{"compound": "Sc2TeSe2", "space_group": "#8", "method": "ML-r²SCAN+rVV10", "predicted VBM–CBM gap [eV]": 0.7}
{"compound": "Sr2Rh3Ga4Si2", "space_group": "#42", "method": "ML-r²SCAN", "predicted VBM–CBM gap [eV]": 0.0}
{"compound": "Pu2Ti3F2", "space_group": "C2/m", "method": "ML-r²SCAN+U", "predicted VBM–CBM gap [eV]": 0.0}
{"compound": "Nd5Au2Tl", "space_group": "#140", "method": "ML-r²SCAN", "remark": "4f levels left out", "predicted VBM–CBM gap [eV]": 0.0}
{"compound": "Nb2Mn3Pt", "space_group": "#166", "method": "ML-r²SCAN", "predicted VBM–CBM gap [eV]": 0.0}
{"compound": "Sr3Yb2O5Cl2", "space_group": "#139", "method": "ML-r²SCAN", "predicted VBM–CBM gap [eV]": 0.6}
{"compound": "La2Zn3CuGa4", "space_group": "#115", "method": "ML-r²SCAN", "predicted VBM–CBM gap [eV]": 0.0}
{"compound": "Na2V(CN)4·3H2O", "space_group": "#2", "method": "ML-r²SCAN+rVV10", "predicted VBM–CBM gap [eV]": 1.4}